# Learned estimates of DFT results for materials that may not exist (not simulated directly)

ML-r2SCANh gives chalcopyrite SnZnSb₂ a predicted minimum direct band gap of 0.63 eV. ML-r2SCAN+rVV10 gives C₃₀H₃₀ZnF₆N₆O₂ [P1̄] an electron effective mass m_n* (density of states) of 7.7 mₑ. ML-DFT (r2SCAN) predicts that Ga₂SrSi₂O₈ [C2/c] has a m*_DOS,h of 12.3 mₑ. ML-HSEsol predicts that TaMo2O6 [Amm2] has a predicted minimum direct band gap of 0.86 eV.